Predictions of a model fitted to DFT for known or invented materials (not calculations)

HfRu(110)/CaMg2As2(10-11) interface
functional: ML-r²SCAN+rVV10 with HSE06 band edges
remark: this method failed a lab check
electron barrier: 0.5 eV

Cs(100)/BaO(100) interface
functional: ML-r²SCAN+rVV10 with HSE06 band edges
remark: this method failed a lab check
electron barrier: 0.3 eV

Pm-3m CoGa(110) on Fm-3m PbSe(100)
functional: ML-r²SCAN+rVV10 with HSE06 band edges
remark: this method failed a lab check
electron barrier: -0.2 eV

Nb(110)/Si2N2O(010) interface
functional: ML-r²SCAN+rVV10 with HSE06 band edges
remark: this method failed a lab check
electron barrier: 3.6 eV

Ti(0001)/MnF2(101) interface
functional: ML-r²SCAN+rVV10 with HSE06 band edges
remark: this method failed a lab check
electron barrier: 1.9 eV

Fd-3m LaRh2(110) on P63/m Sr3GaN3(0001)
functional: ML-r²SCAN+rVV10 with HSE06 band edges
remark: this method failed a lab check
electron barrier: -0.3 eV

BaMoO3(110)/CdO(100) interface
functional: ML-r²SCAN+rVV10 with HSE06 band edges
remark: this method failed a lab check
electron barrier: -1.1 eV

Ti6O(10-10)/CaMg2Sb2(0001) interface
functional: ML-r²SCAN+rVV10 with HSE06 band edges
remark: this method failed a lab check
electron barrier: 0.3 eV

ScAs(100)/Ag2SiO3(001) interface
functional: ML-r²SCAN+rVV10 with HSE06 band edges
remark: this method failed a lab check
electron barrier: 0.3 eV

I4/mcm CuAl2(211) on F-43m ScPtSb(110)
functional: ML-r²SCAN+rVV10 with HSE06 band edges
remark: this method failed a lab check
electron barrier: 0.8 eV

Fe(100)/CsPbCl3(100) interface
functional: ML-r²SCAN+rVV10 with HSE06 band edges
remark: this method failed a lab check
electron barrier: 0.6 eV

Fm-3m Al(100) on R-3m Sr2NI(0001)
functional: ML-r²SCAN+rVV10 with HSE06 band edges
remark: this method failed a lab check
electron barrier: 0.9 eV

LaGa2(10-12)/monoclinic Ga2O3(100) interface
functional: ML-r²SCAN+rVV10 with HSE06 band edges
remark: this method failed a lab check
electron barrier: 0.0 eV

Fe(110)/MgTe2O5(001) interface
functional: ML-r²SCAN+rVV10 with HSE06 band edges
remark: this method failed a lab check
electron barrier: 2.1 eV

Ni2Si(001)/YOF(0001) interface
functional: ML-r²SCAN+rVV10 with HSE06 band edges
remark: this method failed a lab check
electron barrier: 2.9 eV

Hf3Ge(100)/InGaP2(001) [zincblende (100)] interface
functional: ML-r²SCAN+rVV10 with HSE06 band edges
remark: this method failed a lab check
electron barrier: 0.9 eV